Surrogate-model predictions for possibly hypothetical materials (not simulated directly)

ML-r2SCAN+rVV10 predicts that bilayer NiTe (remark: this method failed a lab check) has a work of adhesion (W_ad) of 0.607 J/m^2.

ML-DFT (r2SCAN) gives CHfO3Ti3 (R3m) a K_0 of 214 GPa.

ML-r2SCAN with HSE06's shift gives amorphous germanium-tellurium (66 at.% Ge and 34 at.% Te) (remark: a learned potential made the glass; this method failed a lab check) a predicted Tauc band gap of 0.33 eV.

ML-r2SCAN+rVV10 with HSE06 band edges predicts that P-3m1 CaO2H2(0001) on F-43m BeTe(110) has a VBO (CaO2H2 − BeTe) of -0.44 eV.

ML-r2SCAN+U+rVV10 gives Cl6MgTiTl (Cc) a K_0 of 21.1 GPa.

ML-r2SCANh predicts that ordered Rb2.5Li0.5Sb (P6_3/mmc) has an ε(0) of 10.6.

ML-DFT (PBEsol) gives Ba3LaO4 (C2/m) a K_0 of 87 GPa.

ML-DFT (r2SCAN) gives the Hf2Au/CdS(000-1) interface an interfacial energy of -0.63 J/m^2.

ML-r2SCAN+rVV10 gives SrBe7Si7P16 (Pmc21) a K_0 of 91 GPa.

ML-DFT (r2SCAN) gives Al3CoIr2Rh18 (P4/mmm) a formation enthalpy of -0.24 eV per atom.

ML-DFT (r2SCAN) gives Au2CaZn9 (I4_1/amd) a Drude plasma energy ħΩ_p of 4.00 eV.

ML-r2SCAN+rVV10 gives Al2Ba3P4 (Pnma) (temperature: 300 K) an isotopically pure κ_ph of 1.79 W/m-K.

ML-r2SCAN+rVV10 with HSE06 band edges predicts that P63/mmc Zr(0001) on F-43m GaAs(110) (remark: this method failed a lab check) has an n-type Schottky barrier height of 0.53 eV.

ML-r2SCAN+rVV10 with HSE06 band edges gives the cubic PtP2(110)/cubic MgSe2(100) heterojunction a VBO (PtP2 − MgSe2) of 0.24 eV.

ML-DFT (r2SCAN) predicts that GaNa2O8Pd2Sc (Cc) has an ε(0) of 12.0.

ML-DFT (r2SCAN) gives Ni3Cu (I4/mmm) a predicted E_gap of 0.00 eV.